# A fitted model's guesses for known or invented materials

Compound  Space group  System  Method  Remark  Result
Pd2PtCu4  P-1, No. 2  -  ML-r²SCAN  -  elastic shear modulus 55 GPa
barium disilicate (100) (Pnma)/CaGa2As2(10-14) (R-3m) junction  -  -  ML-r2SCAN+rVV10 with HSE06 band edges  -  ΔEv (BaSi2O5 relative to CaGa2As2) -5.32 eV
ScPtSb(110) (F-43m)/SmSI(0001) (R-3m) junction  -  -  ML-r2SCAN+rVV10 with HSE06 band edges  4f levels left out  ΔEv (ScPtSb relative to SmSI) 2.86 eV
amorphous Si–Al–Hf–O–N (15.5 at.% Si, 12 at.% Al, 11.2 at.% Hf, 41.1 at.% O and 20.2 at.% N)  -  -  ML-r2SCAN+rVV10  a learned potential made the glass  Young's modulus 148 GPa
1L bismuth oxyiodide supported on tantalum diselenide  -  -  ML-r2SCAN+rVV10 with HSE06 band edges  this method failed a lab check  Schottky barrier Φn 0.76 eV
lithium telluride (111) (Fm-3m)/Al2Ge2O7(11-1) (C2/c) interface  -  -  ML-r2SCAN+rVV10  this method failed a lab check  ideal work of separation 0.70 J/m²
Sn(100) on LiCl(001) (rock salt structure)  -  -  ML-r2SCAN+rVV10  this method failed a lab check  ideal work of separation 0.25 J/m²
thulium(0001) (P6_3/mmc)/Zr3Te(100) (I-4) interface  -  -  ML-r2SCAN+rVV10  this method failed a lab check  ideal work of separation 2.52 J/m²
amorphous Nb–Hf–O (21.4 at.% Nb, 8.3 at.% Hf and 70.2 at.% O)  -  -  ML-r2SCAN+rVV10  a learned potential made the glass  energy of formation ΔEf -3.07 eV per atom
ScInP2  P3m1  -  ML-r2SCAN+rVV10  -  heat of formation -0.83 eV per atom
LiAsF6 (lithium hexafluoroarsenate)  R-3, No. 148  oxygen-for-fluorine substitution (O(F))  ML-HSE  further charges may be stable  trap level Et − Ev (0/−1) 5.04 eV
iridium(001) deposited on PtCoO2(11−20) (delafossite structure)  -  -  ML-r2SCAN+rVV10  this method failed a lab check  ideal work of separation 3.10 J/m²
Tm2ZnS4  Pnma, No. 62  (0 0 1) face, from the bulk band edges  ML-HSE  4f levels left out  IP 6.90 eV
Cs2NaInF6  Fm-3m, No. 225  at 300 kelvin  ML-r²SCAN  -  lattice contribution to thermal conductivity in the isotopically pure limit 1.48 W/mK
EuSbO2Br  Cmcm  (011) surface  ML-r2SCAN+rVV10  -  IP 3.02 eV
Ge9Te3Pd21Au  R3m  (11-20) surface  ML-r2SCAN+rVV10  -  work function 4.75 eV